Within ML-r2SCAN+rVV10, AgB2AsSe6 [C2/c] (at 300 K) is found to have an isotopically pure lattice thermal conductivity of 0.7 W/(m K).

Be5Cu4SnB2Te2S10 [C2] (temperature: 300) was studied in ML-DFT-r2SCAN, where its mean lattice thermal conductivity with one isotope of each element at 300 K by the Boltzmann equation in r2SCAN equals 7 W/(m K).

Within ML-DFT-r2SCAN, Li5Nb5WO18 [P3] (at 300 K) is found to have an isotopically pure lattice thermal conductivity of 3.2 W/(m K).

KLu(SO4)2 [I-4m2] (at 300 K) was studied in ML-DFT-r2SCAN, where its isotopically pure lattice thermal conductivity equals 2.9 W/(m K).

Within ML-r2SCAN+rVV10, Tm6Ag4Sn3S17 [Imm2] is found to have a mean lattice thermal conductivity with one isotope of each element at 300 K by the Boltzmann equation in r2SCAN of 1.0 W/(m K).

Zn3TeS2 [Cc] was studied in ML-r2SCAN+rVV10, where its mean lattice thermal conductivity with one isotope of each element at 300 K by the Boltzmann equation in r2SCAN equals 14 W/(m K).

Within ML-DFT-r2SCAN, BiTaO4 [C2/m] (at 300 K) is found to have an isotopically pure lattice thermal conductivity of 2.5 W/(m K).

Within ML-r2SCAN+rVV10, Li2MnGe2Se6 [I4/mcm] (at 300 K) is found to have an isotopically pure lattice thermal conductivity of 2.0 W/(m K).